These calculated values have been blurred a little, so none is exact

Compound; Space group; System; Method; Remark; Result
ZnTe (zinc telluride); -; migration of the As_Te–V_Te pair, charge state +1; approximate HSE; -; migration barrier in all three dimensions 2.25 eV
4H-carborundum; No. 186; antisite C on the Si sublattice adjacent to antisite C on the Si sublattice; approximate HSE; -; pair binding energy (energy cost of separating the pair) for (C_Si-C_Si)^{0} formed from C_Si^{0} + C_Si^{0} -0.05 eV
MgO (magnesium monoxide); -; Ti-on-Mg substitution adjacent to a Li-on-Mg substitution; approximate HSE; -; (0/-) level's depth below the conduction band minimum 1.04 eV
beta-gallia; No. 12; N-on-O substitution adjacent to a C-on-O substitution; approximate HSE; the host may rearrange around C_O(+2); pair binding energy (energy cost of separating the pair) for (C_O-N_O)^{+} formed from C_O^{2+} + N_O^{-} 2.76 eV
anatase TiO2; I41/amd; F on O's site next to Nb on Ti's site; approximate HSE; -; pair binding energy (energy cost of separating the pair) for (F_O-Nb_Ti)^{2+} formed from F_O^{+} + Nb_Ti^{+} -0.45 eV
beta-Si3N4; P63/m; Al on Si's site next to B on Si's site; approximate HSE; -; pair binding energy (energy cost of separating the pair) for (Al_Si-B_Si)^{-} formed from Al_Si^{-} + B_Si^{0} 0.5 eV
GaN (gallium mononitride); -; Sc-on-Ga substitution adjacent to a Li-on-Ga substitution; approximate HSE; -; pair binding energy (energy cost of separating the pair) for E_F at the VBM -0.05 eV
ordered ferroelectric Hf0.5Zr0.5O2; No. 7; Co diffusing interstitially, charge state +3; approximate r²SCAN; "At the highest saddle the closed shell isn't the lowest electronic state; If the spin changes on the way, to 2 unpaired electrons, the barrier in r2SCAN in the smaller cell could be as low as 3.18 eV; If the spin changes on the way, to 4 unpaired electrons, the barrier in r2SCAN could be as low as 2.86 eV; If the spin changes on the way, to 4 unpaired electrons, the barrier in HSE06 could be as low as 2.88 eV"; energy barrier for migration along [1 0 0] 3.68 eV